Please note that all values here are machine-learned estimates of the indicated method's results, not actual calculations or measurements. Some random noise has been added.

The pair binding energy (neutral charge states, negative if unbound) that estimated HSE06 assigns to the Li-on-Si substitution as a nearest neighbour of Co substituting for Ge in SiGe, ordered as zinc blende (the real alloy is random) is 1.1 eV.
The predicted interfacial segregation energy for an interface between Rh (fcc) and Ge(001) containing a single W interstitial (remark: an idealized interface), using estimated r2SCAN, is -3.32 eV.
Using estimated r2SCAN, we find that the separation energy per unit area (after relaxation, impurity kept on the side that minimizes the energy) for Ni(001) on rock salt-type SrO(001) with C at 2/3 monolayer coverage trapped beneath the film (remark: not checked against measurements) is 0.4 J/m2.
The estimated HSE06 prediction for the binding energy of the added interstitial of an interstitial Hf atom held at a single S2V defect in Si (Fd-3m) (remark: all defects neutral) is 2.94 eV.
For a substitutional Bi atom at the boundary between Si(001) and a film of Ta2Co (remark: an idealized interface), the interface segregation energy (referenced to the dopant inside the semiconductor, negative if the best interface site attracts it) at the estimated r2SCAN level of theory is -0.9 eV.
Within the estimated r2SCAN approximation, the bulk-to-interface segregation energy for Sb at a site normally held by Si at the SiGe(110) face beneath a layer of TiPt8 (remark: an idealized interface) takes the value -0.8 eV.
For the segregation energy (final minus initial energy as the dopant leaves the semiconductor interior for the best interface site) for substitutional Te placed at the TiAl2-on-Ge(001) interface (remark: an idealized interface), the estimated r2SCAN value is about -2.3 eV.
We report the estimated r2SCAN film-substrate work of separation (including relaxation, with the impurity remaining on the surface where it is more stable) for the Au(111)-on-SnO2(110) (rutile structure) interface carrying Cl at 9.3 atoms per nm² (remark: not checked against measurements) as 0.1 J/m².
The minimum segregation energy (interface minus semiconductor interior, at the most favourable site) that estimated r2SCAN assigns to one Mo atom in an interstitial position in the interfacial region of Li (bcc)/Si(001) (remark: an idealized interface) is -1.0 eV.
